| Compound | Space group | System | Method | Ionization potential [eV] |
|---|---|---|---|---|
| (021) In3Al3AsS8 surface | P222 | - | ML-r2SCAN+rVV10 | 5.65 |
| (11-20) BeCdSeS surface | P3m1 | - | ML-r2SCAN+rVV10 | 6.02 |
| K2Ge3O6(O2) | P-1 | (001) face | ML-r2SCAN | 4.61 |
| (010) LiCoBO3 surface | P-1 | - | ML-r2SCAN+U | 5.09 |